Estimates from a network trained on simulations for real and hypothetical materials (not first-principles results).

We ran ML-r²SCANh on ScGa3O6 (scandium gallium oxide) in #33 and found that its high-frequency dielectric constant is 3.8.

When a (20-23)-oriented surface of La6Ba2O11 (lanthanum barium oxide) in #194 is calculated with ML-r2SCAN, the VBM depth below vacuum is 4.0 eV.

We ran ML-r²SCAN+rVV10 with HSE06 band edges on F substituting for Se in Te2Se in #186 (defect formation energy minimized over growth conditions) (remark: further charges may be stable) and found that its formation energy with the Fermi level at midgap is 0.5 eV.

When a chromium(110)/TiSi-ended pentatitanium trisilicide (10−11) (Mn5Si3 structure) stack is calculated with ML-r²SCAN+rVV10 (remark: this method failed a lab check), the interfacial work of separation is 3.6 J m⁻².

When amorphous In84Ni9Ga7 oxide is calculated with ML-r²SCAN+rVV10 (remark: a learned potential made the glass), the mass per unit volume is 6.7 g/cc.

When a (100)-oriented surface of Tl9BiTe6 (thallium bismuth telluride) in #87 is calculated with ML-r²SCAN+rVV10, the VBM depth below vacuum is 4.3 eV.

When TiNi4Al3 in P4/mmm is calculated with ML-r²SCAN+rVV10, the plasma frequency ωp is 4.8 eV.

When Sr8Ce3Se3S9 in #160 is calculated with ML-r²SCAN+D4, the bulk modulus B is 54 GPa.

When BaAu3GaS4 in P212121 is calculated with ML-r²SCAN+rVV10, the bulk modulus B is 35 GPa.

We ran ML-r²SCAN+rVV10 on the neutral In vacancy in GdInO2 (gadolinium indium oxide) in #129 (in the indium-rich limit) and found that its defect formation energy is 0.7 eV.

When BL AlSI is calculated with ML-r²SCAN+rVV10 (remark: this method failed a lab check), the work of adhesion is 0.19 J m⁻².

We ran ML-r2SCAN on Rh8Mo(PCl6)7Cl6 in #2 and found that its heat of formation is -0.9 eV atom⁻¹.